Surrogate-model predictions

| Crystal | Symmetry | System | Theory | Result |
|---|---|---|---|---|
| InGaZnO4 | P2/m | P_In-W_In complex, an ordered alloy | surrogate HSE06 | binding energy (positive if they attract) (P_In(0) + W_In(+1) → P_In–W_In(+1)) 0.32 eV |
| monoclinic HfO2 | - | 1NN complex of an extra Cu atom between lattice sites with one Na atom in an interstitial position | ML-predicted HSE06 | binding energy, neutral complex from neutral partners 1.43 eV |
| monoclinic ZrO2 | P21/c | complex of P replacing a Zr atom and a Si_Zr substitution | ML-predicted HSE06 | pair binding energy at total charge -3 0.53 eV |
| α-quartz SiO2 | - | Na_i defect and one Na atom in an interstitial position side by side | estimated HSE06 | binding energy (positive if they attract) (between neutral defects) 3.46 eV |
| molybdenite (MoS2) | P63/mmc | Ag on the Mo sublattice adjacent to one In atom in place of a host Mo atom | ML-estimated HSE06 | binding energy of the pair in charge state -3 -0.22 eV |
| wurtzite GaN | - | nearest-neighbour pair of a single C atom replacing Ga and one W atom in place of a host Ga atom | ML-estimated HSE06 | pair binding energy (C_Ga(+1) + W_Ga(+2) → C_Ga–W_Ga(+3)) 0.08 eV |
| wurtzite ZnO | - | interstitial Cl directly beside substitutional Li on the Zn site | ML-HSE06 | binding energy (positive if they attract) (between neutral defects) 3.54 eV |
| Hf0.5Zr0.5O2 in hafnia's polar orthorhombic form, with Hf and Zr in alternate (001) planes | - | Li on Zr's site next to interstitial Be | estimated HSE06 | binding energy for all-neutral constituents 7.73 eV |
| β-Si3N4 | - | complex of the P_Si substitutional defect and a single S atom replacing N at nearest-neighbour separation | ML-estimated HSE06 | binding energy (positive if they attract) (P_Si(-1) + S_N(+1) → P_Si–S_N(0)) 2.34 eV |
| quartz-type GeO2 | - | S substituting for O beside Cd on the Ge site | ML-predicted HSE06 | equilibrium binding energy at mid-gap 1.86 eV |
| anatase TiO2 | - | I_O-S_O pair | estimated HSE06 | pair binding energy for a Fermi level at mid-gap -0.08 eV |
| BN | F-43m | Ag_B-V_B pair | ML-predicted HSE06 | binding energy (attraction positive) for Ag_B(-2) + v_B(-3) → Ag_B–v_B(-5) -1.7 eV |
| 4H-SiC | - | nearest-neighbour configuration of a vacancy left by a missing Si atom and substitutional Co on the C site | estimated HSE06 | binding energy with the Fermi level at the conduction band's bottom 3.14 eV |
| zinc-blende CdTe | F-43m | complex of Fe on the Cd sublattice and one N atom in place of a host Te atom at nearest-neighbour separation | surrogate HSE06 | binding energy of the complex formed via Fe_Cd(0) + N_Te(-1) → Fe_Cd–N_Te(-1) 0.09 eV |
| rock-salt MgO | - | one N atom in place of a host O atom as a nearest neighbour of a single F interstitial | ML-HSE06 | pair binding energy at total charge +2 2.51 eV |
| zinc-blende SiGe | F-43m | V_Ge-N_i complex, an ordered alloy | ML-predicted HSE06 | complex binding energy with E_F at the conduction band's bottom 1.86 eV |